Surrogate-model predictions

ML-r2SCAN+rVV10 run on I4/mmm ZrH2(101) on I-42d CuAlS2(110) (remark: this method failed a lab check: work of separation) finished: work of separation (WoS) = 1.13 J/m2
ML-r2SCAN+rVV10 run on Im-3m W(110) on Pm-3m ZrRh3(100) finished: work of separation (WoS) = 5.58 J/m2
ML-r2SCAN+rVV10 run on I4/mmm TiH2(112) with a Fm-3m Ir(110) overlayer finished: work of separation (WoS) = 3.96 J/m2
ML-r2SCAN+rVV10 run on F-43m GaP(111)B with a Fd-3m Ge(111) overlayer finished: work of separation (WoS) = 1.89 J/m2
ML-r2SCAN+rVV10 run on P21/m Zn3Mo2O9(001) with an I222 Ag2BaSnSe4(001) overlayer finished: work of separation (WoS) = 1.12 J/m2
ML-r2SCAN+rVV10 run on R-3m RbLuO2(10-14) with a R-3m NaHF2(01-12) overlayer finished: work of separation (WoS) = 0.58 J/m2
ML-r2SCAN+rVV10 run on R-3c AlF3(01-12) with a Pm-3m CsPbF3(100) overlayer finished: work of separation (WoS) = 1.35 J/m2
ML-r2SCAN+rVV10 run on P-3m1 Sb2Te(0001) with a P6422 TaSi2(0001) overlayer finished: work of separation (WoS) = 1.29 J/m2
ML-r2SCAN+rVV10 run on P63/mmc Li3As(10-10) with a R-3m KTbS2(10-14) overlayer finished: work of separation (WoS) = 0.59 J/m2
ML-r2SCAN+rVV10 run on Pm-3m TiRe(111) on R-3m AgScO2(01-12) (remark: this method failed a lab check: work of separation) finished: work of separation (WoS) = 2.39 J/m2
ML-r2SCAN+rVV10 run on Fd-3m Gd2Sn2O7(110) with a Fd-3m Si(110) overlayer finished: work of separation (WoS) = 1.62 J/m2
ML-r2SCAN+rVV10 run on P-3m1 Ta2C(0001) with a Pm-3m TbHg(111) overlayer finished: work of separation (WoS) = 3.15 J/m2